These calculated values have been blurred a little, so none is exact.

The table lists the approximate hybrid DFT (HSE06) transition level above valence band (+2/+1) for a defect pair of a vacancy on the Ge sublattice and F incorporated on the O sublattice in alpha-quartz germanium oxide (remark: a lower state of F_O–v_Ge(+2) may be missing; F_O–v_Ge(+1) can rearrange into a lower defect; F_O–v_Ge can rearrange into a lower defect) as 1.9 eV.
Density functional theory with approximate PBE0 puts the transition level above valence band (-1/-2) for a defect pair of Si incorporated on the Hf sublattice and Sc incorporated on the Hf sublattice in monoclinic hafnium dioxide (#14) at 4.93 eV.
In approximate hybrid DFT (HSE06), the transition level above valence band (+1/0) associated with a defect pair of Ti incorporated on the Mg sublattice and Al incorporated on the Mg sublattice in magnesia (MgO) is about 6.67 eV.
The approximate DFT (r2SCAN) transition level above valence band (0/-1) for a defect pair of Y incorporated on the Zr sublattice and Mg incorporated on the Hf sublattice in ordered Hf0.5Zr0.5O2 (#7, modeled as an ordered alloy) (remark: the host may rearrange around Mg_Hf–Y_Zr(0)) is about 0.02 eV.
For a system consisting of a defect pair of La incorporated on the Hf sublattice and C incorporated on the O sublattice in ordered Hf0.5Zr0.5O2 (#7, modeled as an ordered alloy) (remark: the host may rearrange around C_O–La_Hf(+5); C_O–La_Hf(+5) may not be converged), the approximate DFT (r2SCAN) transition level above valence band (+5/+1) is about 1.80 eV.
Density functional theory with approximate hybrid DFT (HSE06) puts the transition level above valence band (+2/+1) for a defect pair of F incorporated on the O sublattice and Al incorporated on the Hf sublattice in baddeleyite-type hafnium dioxide (remark: the host may rearrange around Al_Hf–F_O(+2)) at 0.2 eV.
For the transition level above valence band (0/-1) of La on Hf's site next to Si on Hf's site in HfSiO4 (I41/amd), approximate hybrid DFT (HSE06) yields 0.36 eV.
Estimated transition level above valence band (-1/-2) for a defect pair of H at an interstitial site and a vacancy on the Si sublattice in zinc-blende Si0.5Ge0.5 (modeled as an ordered alloy) (approximate DFT (r2SCAN)): 0.4 eV.
Within the approximate DFT (r2SCAN) approximation, the transition level above valence band (+2/+1) for a defect pair of N incorporated on the O sublattice and Be incorporated on the Ga sublattice in beta-gallia (remark: Be_Ga–N_O(+2) has rearranged away from the named sites; the host may rearrange around Be_Ga–N_O(+2); Be_Ga–N_O(+1) is lower with its parts further apart) takes the value about 0.70 eV.
The approximate DFT (r2SCAN) result for the transition level above valence band (0/-1) of a defect pair of Zn incorporated on the Al sublattice and Hf incorporated on the Al sublattice in α-aluminium oxide (#167) is about 6.32 eV.
What does approximate DFT (r2SCAN) give for the transition level above valence band (+3/+1) of a defect pair of H at an interstitial site and a vacancy on the O sublattice in tetragonal germanium oxide (remark: the atom fills the vacancy)? 0.42 eV.
Based on approximate DFT (r2SCAN), the transition level above valence band (0/-1) for a defect pair of O at an interstitial site and Al incorporated on the Si sublattice in 4H-carborundum (#186) is estimated at about 1.10 eV.
The approximate PBE0 transition level above valence band (+2/0) for a defect pair of a vacancy on the O sublattice and Si incorporated on the Zr sublattice in monoclinic zirconium oxide is about 4.1 eV.
The entry for W on In's site next to interstitial H in bixbyite In2O3 (Ia-3) (remark: at or just beyond a band edge in HSE06) records the approximate hybrid DFT (HSE06) transition level above valence band (+3/+1) as about 2.7 eV.
We consider Sr on Zr's site next to Ta on Zr's site in monoclinic ZrO2 (P21/c) (remark: the host may rearrange around Sr_Zr–Ta_Zr(+1)), for which the approximate hybrid DFT (HSE06) transition level above valence band (+1/-1) is 0.96 eV.
The short answer is that the approximate DFT (r2SCAN) transition level above valence band (+2/+1) for a defect pair of N incorporated on the O sublattice and Ca incorporated on the Y sublattice in cubic yttrium(III) oxide (#206) is about 1.0 eV.
Density functional theory with approximate DFT (r2SCAN) puts the transition level above valence band (0/-1) for Li on Mg's site next to a vacancy of O in MgO (Fm-3m) at 4.05 eV.
